Machine-learning estimates, not calculations

## Zr3AlN (021) deposited on NiGe (001)
ML-estimated r2SCAN+rVV10 results
work of separation: 3.64 J/m²

## Ir3Ge7 (100) deposited on TaB2 (10-12)
ML-estimated r2SCAN+rVV10 results
work of separation: 3.22 J/m²

## TaB2 (0001) deposited on K2S (111)
ML-estimated r2SCAN+rVV10 results
remark: this method failed a lab check: work of separation
work of separation: 0.54 J/m²

## TaNi2 (112) deposited on Pt5Se4 (001)
ML-estimated r2SCAN+rVV10 results
work of separation: 2.72 J/m²

## Pm (0001) deposited on Er (0001)
ML-estimated r2SCAN+rVV10 results
work of separation: 2.25 J/m²

## tetragonal ZrO2 (101) deposited on InI (001)
ML-estimated r2SCAN+rVV10 results
work of separation: 0.5 J/m²

## LaMg2 (100) deposited on LaMg3 (111)
ML-estimated r2SCAN+rVV10 results
work of separation: 1.64 J/m²

## CuAu (101) deposited on Pt (110)
ML-estimated r2SCAN+rVV10 results
work of separation: 3.32 J/m²

## YP (100) deposited on ThOS (001)
ML-estimated r2SCAN+rVV10 results
remark: this method failed a lab check: work of separation
work of separation: 1.27 J/m²

## YbPd (110) deposited on rhombohedral InSe (0001)
ML-estimated r2SCAN+rVV10 results
remark: this method failed a lab check: work of separation
work of separation: 1.12 J/m²

## SrSb2O6 (10-11) deposited on CaSb2O6 (10-11)
ML-estimated r2SCAN+rVV10 results
work of separation: 2.31 J/m²

## R-3m KErTe2(0001) on R-3m MgAl2Se4(0001)
ML-estimated r2SCAN+rVV10 results
work of separation: 0.17 J/m²

## Pt2Si (101) deposited on ZrTe (10-11)
ML-estimated r2SCAN+rVV10 results
work of separation: 2.9 J/m²

## MgCu2 (111) deposited on NiSi (001)
ML-estimated r2SCAN+rVV10 results
work of separation: 2.98 J/m²

## triclinic HfZrO4 (101) [baddeleyite (-101)] deposited on Ca2SiO4 (100)
ML-estimated r2SCAN+rVV10 results
work of separation: 2.15 J/m²

## In (101) deposited on CuAu3 (110)
ML-estimated r2SCAN+rVV10 results
work of separation: 2.21 J/m²

## Bi2GeO5 (100) deposited on HfS3 (001)
ML-estimated r2SCAN+rVV10 results
work of separation: 0.26 J/m²

## Zn (0001) deposited on Fe3Al2Si3 (001)
ML-estimated r2SCAN+rVV10 results
remark: this method failed a lab check: work of separation
work of separation: 2.53 J/m²

## Ag (001)/MnP-type IrSi (011)
ML-estimated r2SCAN+rVV10 results
remark: this method has passed no lab check, and failed one on pairs that react
work of separation: 2.28 J/m²

## FePd (101) deposited on YSi (010)
ML-estimated r2SCAN+rVV10 results
work of separation: 2.59 J/m²

## MgTiO3 (0001) deposited on Fe2O3 (0001)
ML-estimated r2SCAN+rVV10 results
work of separation: 3.01 J/m²

## MoP (0001) deposited on Sb2Te (0001)
ML-estimated r2SCAN+rVV10 results
work of separation: 3.02 J/m²

## P6/mmm YSi2(11-20) on P-4m2 Ga2AsP(100) [zincblende (110)]
ML-estimated r2SCAN+rVV10 results
remark: this method failed a lab check: work of separation
work of separation: 0.84 J/m²

## LaGa2 (0001) deposited on cubic ZnS (111)B
ML-estimated r2SCAN+rVV10 results
remark: this method failed a lab check: work of separation
work of separation: 2.14 J/m²

## Bi2Al4O9 (010) deposited on KH (110)
ML-estimated r2SCAN+rVV10 results
work of separation: 0.64 J/m²

## In (110) deposited on PbClF (001)
ML-estimated r2SCAN+rVV10 results
remark: this method failed a lab check: work of separation
work of separation: 0.28 J/m²

## AgMg (110)/TiO2-terminated cubic perovskite-type SrTiO3 (001)
ML-estimated r2SCAN+rVV10 results
remark: this method failed a lab check: a work of adhesion's change between two substrates
work of separation: 1.29 J/m²

## P63/mmc Pt2Si3(10-10) on P-4m2 InGaP2(100) [zincblende (110)]
ML-estimated r2SCAN+rVV10 results
remark: this method failed a lab check: work of separation
work of separation: 1.37 J/m²

## AgGaS2 (103) deposited on K2Te (111)
ML-estimated r2SCAN+rVV10 results
work of separation: 0.48 J/m²

## Pb (001)/C (110) (diamond type)
ML-estimated r2SCAN+rVV10 results
remark: this method failed its lab check
work of separation: 1.84 J/m²

## MgO (100) deposited on ZnGeN2 (010)
ML-estimated r2SCAN+rVV10 results
work of separation: 0.86 J/m²

## TiAl (101)/rhenium diboride-type ReB2 (10−10)
ML-estimated r2SCAN+rVV10 results
remark: this method has passed no lab check, and failed one on pairs that react
work of separation: 5.27 J/m²